{"compound": "Au2Br3Cl3", "space_group": "Pmn21, no. 31", "method": "ML-DFT-HSE06", "high-frequency dielectric constant": 4.72}
{"compound": "amorphous Mg72Hf28 oxynitride with 22% N", "method": "ML-r²SCAN+rVV10", "remark": "a learned potential made the glass", "Young modulus [GPa]": 136}
{"compound": "Zr3As2 (zirconium arsenide)", "space_group": "Pnma, no. 62", "method": "ML-DFT-r2SCAN", "estimated energy band gap [eV]": 0.00}
{"compound": "Pd(100)/NaOH(001) (P4/nmm) Schottky contact", "method": "ML-r²SCAN+rVV10 with HSE06 band edges", "remark": "this method failed a lab check", "n-type Schottky barrier [eV]": 2.70}
{"compound": "SnRh on amorphous HfO2", "method": "ML-DFT-r2SCAN", "remark": "a learned potential made the glass; this method failed a lab check", "metal gate effective work function [eV]": 4.39}
{"compound": "glassy SiHfOxNy (Si:Hf = 68:32, O:N = 59:41)", "method": "ML-r²SCAN+rVV10", "remark": "a learned potential made the glass", "gravimetric density [g cm⁻³]": 5.02}
{"compound": "Hf-Ta-Ga compound HfTaGa8", "space_group": "Pmma, no. 51", "method": "ML-DFT-r2SCAN", "estimated energy band gap [eV]": 0.00}
{"compound": "TbB", "space_group": "R-3m", "method": "ML-r²SCAN+rVV10", "formation energy from the elements [eV per atom]": -0.48}
{"compound": "In0.875Ga0.125As/Ge on GaAs(001)", "method": "ML-HSE06 with spin–orbit coupling", "remark": "this method failed a lab check", "conduction-band edge of Ge above that of In0.875Ga0.125As [eV]": 0.53}
{"compound": "CoGa3O6 (cobalt gallium oxide)", "space_group": "P2, no. 3", "method": "ML-DFT-r2SCAN", "formation energy from the elements [eV per atom]": -1.87}
{"compound": "Ni-Ti-In compound NiTi4In", "space_group": "F-43m, no. 216", "method": "ML-DFT-r2SCAN", "remark": "without LO-TO splitting", "maximum zone-center phonon frequency (no LO-TO splitting) [cm^-1]": 293}
{"compound": "SrMg2Sb2(10-11)/Cu2CdSnTe4(001) junction", "method": "ML-r²SCAN+rVV10 with HSE06 band edges", "valence-band edge of SrMg2Sb2 above that of Cu2CdSnTe4 [eV]": 0.32}
{"compound": "Sc2NbSe2 (scandium niobium selenide)", "space_group": "I4/mmm, no. 139", "method": "ML-DFT-r2SCAN", "intrinsic resistivity at 300 K [micro-ohm cm]": 37.3}
{"compound": "SnZn2GeP4", "space_group": "I-4, no. 82", "system": "P(i) center", "method": "ML-r²SCAN with HSE06 band edges", "remark": "further charges may be stable", "(+/0) donor level above the valence band [eV]": 0.83}
{"compound": "CaSnS3", "space_group": "Pnma", "method": "ML-DFT-r2SCAN", "electron effective mass m* [m_e]": 0.70}
{"compound": "SrZrRh", "space_group": "P4/nmm", "method": "ML-DFT-PBEsol", "incompressibility [GPa]": 47.3}
{"compound": "Ni8Zn3Si13 (nickel zinc silicide)", "space_group": "R-3, no. 148", "method": "ML-DFT-r2SCAN", "G [GPa]": 68}
{"compound": "Al0.5625Ga0.4375As0.6875P0.3125/AlGaAs (75% Al) (substrate: GaAs(110))", "method": "ML-HSE06 with spin–orbit coupling", "remark": "this method failed a lab check", "conduction-band edge of Al0.75Ga0.25As above that of Al0.5625Ga0.4375As0.6875P0.3125 [eV]": -0.01}
{"compound": "ScReO4 (scandium rhenium oxide)", "space_group": "P2/c, no. 13", "system": "O vacancy hopping, ion charge: -2, path: the easiest", "method": "ML-r²SCAN on a learned potential's paths", "activation energy for migration [eV]": 1.20}
{"compound": "LuBO3 (lutetium borate)", "space_group": "R-3c, no. 167", "method": "ML-DFT-r2SCAN", "κ_L (avg., isotopically pure, 300 K, r2SCAN-BTE) [W/m·K]": 9.2}
{"compound": "ZrRh3(100)/MgO(100) Schottky contact", "method": "ML-r²SCAN+rVV10 with HSE06 band edges", "remark": "this method failed a lab check", "n-type Schottky barrier [eV]": 3.20}
{"compound": "MgMn3Sn4O12 (magnesium manganese tin oxide)", "space_group": "Im-3, no. 204", "method": "ML-r²SCAN+U", "hole effective mass [m_e]": 8.8}
{"compound": "amorphous Sc0.8Ba0.2O1.4 on SiGe", "method": "ML-r²SCAN with hybrid band edges", "remark": "a learned potential made the glass; this method failed a lab check", "conduction-band edge of Sc0.8Ba0.2O1.4 above that of SiGe [eV]": 2.09}
{"compound": "Ba-Al-Ga-Ir compound Ba3Al6GaIr2", "space_group": "I-42m, no. 121", "method": "ML-DFT-PBEsol", "intrinsic resistivity at 300 K [micro-ohm cm]": 69}